Surrogate-model predictions

PdCoO2(01-12)/Ag2SiS3(001); ML-r²SCAN+rVV10 (remark: this method failed a lab check: work of separation); work of separation 0.64 J/m²
TiC(100)/TiGe2(001); ML-r²SCAN+rVV10; work of separation 2.05 J/m²
CuAl2(211)/SnSe(010) (Cmcm); ML-r²SCAN+rVV10 (remark: this method failed a lab check: work of separation); work of separation 0.84 J/m²
Cu3Sn(021)/Hf3Al3C5(0001); ML-r²SCAN+rVV10; work of separation 2.59 J/m²
P63mc BeO(10-10) on Pnma LaAsTe(001); ML-r²SCAN+rVV10; work of separation 0.91 J/m²
HoMg(110)/Ba3P2O8(0001); ML-r²SCAN+rVV10 (remark: this method failed a lab check: work of separation); work of separation 0.66 J/m²
PdS2(001)/TiO2(112) (I41/amd); ML-r²SCAN+rVV10; work of separation 0.5 J/m²
InI(001)/hexagonal MoTe2(0001); ML-r²SCAN+rVV10; work of separation 0.29 J/m²
rutile-type SiO2(100)–Sr(001) interface; ML-r²SCAN+rVV10 (remark: this method failed a lab check: a work of adhesion's change between two substrates); work of separation 0.87 J/m²
Nd(0001)/YH2(111); ML-r²SCAN+rVV10; work of separation 1.73 J/m²
Co2FeGa(100)/V(100); ML-r²SCAN+rVV10; work of separation 4.96 J/m²
BaCeO3(001)/Mg2Si(110); ML-r²SCAN+rVV10; work of separation 1.75 J/m²
ZrTe(10-10)/CaAl4O7(11-1); ML-r²SCAN+rVV10 (remark: this method failed a lab check: work of separation); work of separation 0.29 J/m²
Ta5B6(010)/HfGeO4(112); ML-r²SCAN+rVV10 (remark: this method failed a lab check: work of separation); work of separation 2.26 J/m²
Mg(0001)/SiC(110) (F-43m); ML-r²SCAN+rVV10 (remark: this method failed a lab check: work of separation); work of separation 2.37 J/m²
HfSi(110)/CaMg2N2(0001); ML-r²SCAN+rVV10 (remark: this method failed a lab check: work of separation); work of separation 1.6 J/m²
SiGe(110)/InGaN2(100) [wurtzite (11-20)]; ML-r²SCAN+rVV10; work of separation 2.1 J/m²
Fm-3m ThGe(100) on P63/mmc Zr(10-11); ML-r²SCAN+rVV10; work of separation 2.82 J/m²
Ni(100)/TiAl3(112); ML-r²SCAN+rVV10; work of separation 4.35 J/m²
MgAu(111)/Bi(0001); ML-r²SCAN+rVV10; work of separation 0.93 J/m²
AlN(11-20)/BeTe(110); ML-r²SCAN+rVV10; work of separation 0.75 J/m²
TlAgTe(101)/As2Te3(100); ML-r²SCAN+rVV10; work of separation 0.29 J/m²
YF3(101)/MgAl2Se4(0001); ML-r²SCAN+rVV10; work of separation 0.26 J/m²
SnO2(100)/CeO2(111); ML-r²SCAN+rVV10; work of separation 1.5 J/m²